# Estimates from a network trained on simulations for materials that may not exist (not calculations)

When Tl3Cr4H3PbSeO21 (P-1) is calculated with ML-r2SCAN, the conduction-band effective mass is 8.0 mₑ.

When MgAlSiH (P3m1) is calculated with ML-HSE06, the clamped-ion dielectric permittivity ε(∞) is 11.7.

We ran ML-r2SCAN with hybrid band edges on an a-Hf0.6Ga0.4O1.8/Ge gate stack (remark: a learned potential made the glass; this method failed a lab check) and found that its conduction-edge offset (barrier for electrons) is 2.08 eV.

We ran ML-r2SCAN+rVV10 on amorphous Sb35Se52Ba13 (remark: a learned potential made the glass) and found that its Young's modulus (Y) is 22.0 GPa.